Machine-learning estimates, not calculations

Compound	Space group	Case	Method	Remark	Result
polar orthorhombic HfO2	-	Be at a site normally held by Hf and interstitial Ni on neighbouring sites	ML-HSE06	-	E_B (neutral) 5.34 eV
α-quartz SiO2	-	F interstitial with Y substituting for Si as its nearest neighbour	ML-estimated HSE06	shallow levels aren't counted	transition level above valence band (+1/0) 0.98 eV
3C-SiC	-	nearest-neighbour pair of interstitial Cl and the F_i defect	estimated HSE06	-	binding energy (positive if they attract) (Cl_i(+1) + F_i(-1) → Cl_i–F_i(0)) 1.31 eV
beta-Ga2O3	C2/m	one Sb atom in place of a host Ga atom paired with one Fe atom in an interstitial position at nearest-neighbour distance	estimated HSE06	-	binding energy (positive if they attract) (Sb_Ga(0) + Fe_i(0) → Sb_Ga–Fe_i(0)) 0.25 eV
baddeleyite (ZrO2)	-	Na_i-Na_i pair	surrogate HSE06	-	defect-pair binding energy for Na_i(+1) + Na_i(+1) → Na_i–Na_i(+2) -0.04 eV